To the reader: each result here is what a machine-learned model estimates the named functional would give, not a calculation or measurement. Some random noise has been added.

The ML-predicted r2SCAN number for the separation energy per unit area (after relaxation, impurity kept on the side that minimizes the energy) of the Ru(0001)/LaAlO3(10-10) (rhombohedral perovskite structure) interface after the addition of 0.46 ML of C (remark: not checked against measurements) is 1.13 J/m².
With exchange and correlation described by ML-predicted r2SCAN, the film-substrate work of separation (including relaxation, with the impurity remaining on the surface where it is more stable) for rock salt-type TiC(001) coated with Sr(001), with S at a coverage of 1/2 ML at the boundary (remark: not checked against measurements) is 0.5 J/m².
Here the segregation energy for the NiGa/SiGe(001) interface with interstitial Zr (remark: an idealized interface) is given by ML-predicted r2SCAN as -2.1 eV.
The ML-predicted r2SCAN value of the interface segregation energy (referenced to the dopant inside the semiconductor, negative if the best interface site attracts it) for one In atom in place of a host Si atom sitting between the HfW2 film and the Si(110) surface (remark: an idealized interface) is -1.4 eV.
The dopant segregation energy that ML-predicted r2SCAN assigns to an interface between Sn (white tin) and Si(111) containing interstitial W (remark: an idealized interface) is -1.4 eV.
